Source of all values: a machine-learned model estimating the named method's output, not calculations or measurements. Some random noise has been added.

For the binding energy (positive if they attract) (between neutral defects) for a vanadium interstitial defect next to a substitutional Bi impurity at the Sn site in cassiterite (SnO2), the surrogate HSE06 value is about 1.53 eV.
Turning to Al on a host lattice site located at the Si(100)/amorphous Ba0.8La0.2O1.1 boundary (remark: an idealized interface; a learned potential made the glass), the surrogate r2SCAN dopant segregation energy (positive if the dopant prefers the semiconductor interior to every interface site) amounts to about -1.3 eV.
Surrogate HSE06 puts the pair binding energy (isolated defects minus complex) for neutral pair from neutral constituents for Be on the Ge site adjacent to an interstitial Pd atom in zinc-blende SiGe (an ordered alloy) at about 1.5 eV.
Surrogate HSE06 | a chlorine–iron defect pair (Cl_O–Fe_Al) in θ-Al2O3 | binding energy (positive if they attract) (between neutral defects) | about 2.1 eV
Note that the surrogate r2SCAN+rVV10 relaxed separation energy per unit area for a layer of Ta(110) on a substrate of TiN(001) with an amount of F equivalent to 2/3 ML sandwiched between them (remark: this method has passed no lab check, and failed one on pairs that react) is about 1.0 J m⁻².
The binding energy (energy released on pairing) for neutral pair from neutral constituents that surrogate HSE06 assigns to Sc on Ga's site next to interstitial Ti in zinc-blende GaAs (F-43m) is about 0.8 eV.
Turning to substitutional Te in the interfacial region of Ni2Ga3/Si(110) (remark: an idealized interface), the surrogate r2SCAN dopant segregation energy (best interface site relative to the semiconductor interior, negative if the interface is preferred) amounts to -2.1 eV.
Within surrogate HSE06, the complex binding energy for neutral defects (> 0 is attractive) for the (S_O–Ni_i) defect complex in MgO (magnesium monoxide) comes to 0.85 eV.
At the surrogate r2SCAN level, the interface segregation energy (lowest-energy interface site minus semiconductor bulk site) for interstitial Pt at the plane of contact between Ru (hcp) and SiGe(110) (remark: an idealized interface) is about -1.9 eV.
The surrogate HSE06 number for the binding energy (positive if they attract) (between neutral defects) of the (Ta_Cd + Cr_Cd) complex in cubic cadmium telluride is 0.4 eV.
The surrogate HSE06 prediction for the binding energy (positive if they attract) (between neutral defects) of Pd on Ge's site next to interstitial W in diamond-cubic Ge (Fd-3m) is about 1.88 eV.
Using surrogate HSE06, we find that the pairing energy for neutral defects (positive means attraction) for As on Se's site next to O on Se's site in zinc-blende ZnSe (F-43m) is 0.5 eV.
